Estimates from a network trained on simulations for real and hypothetical materials (not calculations)

film of Ag (001) on Ga₂O₃ (100) (β-gallia structure)
functional: ML-r2SCAN+rVV10 with HSE06 band edges
φBn: 0.35 eV

FeAuO₂ [P4₁2₁2, tetragonal]
functional: ML-r2SCAN+U
estimated E_gap: 1.68 eV

NaPd₃B [P6/mmm, hexagonal]
functional: ML-DFT-r2SCAN
B0: 119 GPa

crystalline Ni₃Tc/amorphous Al₂O₃ gate stack, with 2 interfacial O atoms per nm²
functional: ML-DFT-r2SCAN
remark: a learned potential made the glass; this method failed a lab check
effective work function (EWF): 5.04 eV

amorphous Ta42Si31Ti19Y8 oxynitride with 31% N
functional: ML-DFT-r2SCAN
remark: a learned potential made the glass
form. energy: -2.36 eV atom⁻¹

Fe3Cu2Au3 [P4/mmm]
functional: ML-DFT-r2SCAN
intraband plasma frequency: 5.88 eV

Ca₄GeN₄ [P1̄, triclinic], (11̄0)-oriented surface
functional: ML-DFT-r2SCAN
VBM depth below vacuum: 2.82 eV

LaPt₃ [P6₃/mmc, hexagonal]
functional: ML-DFT-r2SCAN
intraband plasma frequency: 3.24 eV